Within ML-DFT-HSE06, a (110)-oriented Li₃PaO₄ surface (space group I4/mmm, No. 139) (from the bulk band edges) is found to have an ionization potential (IP) of 5.95 eV. Within ML-r2SCAN+U, the (111) surface of Sr2NiWO6 (space group Fm-3m) (from the bulk band edges) is found to have an ionization potential (IP) of 4.93 eV. a (120)-oriented Ga₂GeO₄ surface (space group Ama2, No. 40) (from the bulk band edges) was studied in ML-DFT-r2SCAN, where its ionization potential (IP) equals 6.95 eV. a (011)-oriented FeSn₂F₆ surface (space group P2₁/c, No. 14) (from the bulk band edges) was studied in ML-DFT-HSE06, where its ionization potential (IP) equals 5.66 eV. a (110)-oriented Ca₅ZnO₆ surface (space group P4/mmm, No. 123) (from the bulk band edges) was studied in ML-DFT-r2SCAN, where its ionization potential (IP) equals 4.33 eV. Within ML-r2SCAN+rVV10, a (101̄7)-oriented LiGdSe₂ surface (space group R3̄m, No. 166) (from the bulk band edges) is found to have an ionization potential (IP) of 5.27 eV. a (201)-oriented Mg₂Cu₃O₅ surface (space group Cmmm, No. 65) (from the bulk band edges) was studied in ML-DFT-r2SCAN, where its ionization potential (IP) equals 4.62 eV. The (110) surface of BGaP2 (space group I-42d) (from the bulk band edges) was studied in ML-DFT-HSE06, where its ionization potential (IP) equals 5.68 eV.